Estimated by a model fitted to DFT

Bismuth replacing silicon paired with a carbon-site vacancy in 4H-SiC (#186) was studied in estimated HSE06 hybrid DFT (remark: shallow levels aren't counted), where its (0/+1) charge transition level above the VBM equals 1.72 eV.
Within ML-estimated HSE06 hybrid DFT, zirconium replacing hafnium paired with interstitial potassium in monoclinic HfO₂ (#14) (remark: shallow levels aren't counted) is found to have a (-1/0) charge transition level above the VBM of 5.48 eV.